{"compound": "orthorhombic Sr2Sn(001)/rhombohedral RbErS2(10-11) heterojunction, fit 3", "method": "ML-r²SCAN+rVV10 with HSE06 band edges", "remark": "4f levels left out", "VBO (Sr2Sn relative to RbErS2) [eV]": 3.1}
{"compound": "mullite-type Bi2Al4O9(100)/orthorhombic CsPbBr3(010) heterojunction", "method": "ML-r²SCAN+rVV10 with HSE06 band edges", "VBO (Bi2Al4O9 relative to CsPbBr3) [eV]": -1.6}